Source of all values: a machine-learned model estimating the named method's output, not calculations or measurements. Some random noise has been added.

Using ML-estimated r2SCAN, we find that the relaxed work of separation for the W(110)/Hf-ended SrHfO3(101) (orthorhombic perovskite structure) junction incorporating 9.0e14 atoms/cm² of Cr (remark: not checked against measurements) is 1.8 J/m2.
Note on the Pt(111)/SrMoO4(001) (scheelite structure) junction incorporating Zr at 0.38 monolayer coverage (remark: this method failed a lab check: a work of adhesion's change between two substrates): interfacial work of separation (both surfaces relaxed, impurity retained by the one that binds it more strongly) with ML-estimated r2SCAN+rVV10 is 1.16 J/m2.
For the relaxed work of separation (cost per unit area of detaching the film, with the impurity on the more favourable face) for the Ag(111)/B-type pentoxide-type Nb2O5(111) interface after the addition of B impurities at 7.9e14 cm⁻² (remark: not checked against measurements), the ML-estimated r2SCAN value is about 0.8 J/m2.
Result for Sb(0001) bonded to NiSi(111) (MnP structure) with 1.43 ML of H in between (remark: not checked against measurements), ML-estimated r2SCAN level, film-substrate work of separation (including relaxation, with the impurity remaining on the surface where it is more stable): 0.39 J/m².
According to ML-estimated r2SCAN, the separation energy per unit area (after relaxation, impurity kept on the side that minimizes the energy) for Pd(111) on rutile-type OsO2(110) with 5.0 F atoms per square nanometre where the two meet (remark: not checked against measurements) equals 1.3 J/m2.
According to ML-estimated r2SCAN+rVV10, the relaxed separation work for the La(001)-on-Hf-ended orthorhombic perovskite-type SrHfO3(101) interface carrying B at 3.8 atoms per nm² (remark: this method failed a lab check: a work of adhesion's change between two substrates) equals 1.64 J/m².
The entry for the CuPd(110)-on-fluorite-type PbF2(111) interface carrying N at a dose of 2.5e14 cm^-2 (remark: this method failed a lab check: a work of adhesion's change between two substrates) records the ML-estimated r2SCAN+rVV10 work of separation (relaxed, with the impurity staying on whichever surface gives the lower energy) as 0.57 J/m².
Result for Al(111) bonded to B-ended HfB2(0001) (aluminium diboride structure) with O at a coverage of 3/4 ML in between (remark: this method has passed no lab check, and failed one on pairs that react), ML-estimated r2SCAN+rVV10 level, relaxed adhesion energy (work per area to split the interface, minimized over which surface keeps the impurity): 1.66 J/m2.
